Surrogate-model predictions for possibly hypothetical materials (not simulated directly)

When TeIr3O6 in R-3, #148 is calculated with ML-r²SCAN, the Debye temp. (from avg. phonon frequency) is 676 K.
When RhAg8Se8 in Fm-3m, #225 is calculated with ML-r²SCAN, the Debye temp. (from avg. phonon frequency) is 217 K.
When Cu4Pr3Ba in Pmmm, #47 is calculated with ML-r²SCAN, the Debye temp. (from avg. phonon frequency) is 173 K.
We ran ML-r²SCAN on Sr17P2Ir2Pd6 in P-4m2 and found that its Debye temp. (from avg. phonon frequency) is 185 K.
We ran ML-r2SCAN+rVV10 on C6H12Li2N12S2 in P-1, #2 and found that its Debye temp. (from avg. phonon frequency) is 1975 K.
When VNdO4 in R-3, #148 is calculated with ML-r²SCAN, the Debye temp. (from avg. phonon frequency) is 720 K.
We ran ML-r²SCAN on NiCa in Cmcm, #63 and found that its Debye temp. (from avg. phonon frequency) is 291 K.
When Al3In2As3Se15 in P21 is calculated with ML-r2SCAN+rVV10, the Debye temp. (from avg. phonon frequency) is 312 K.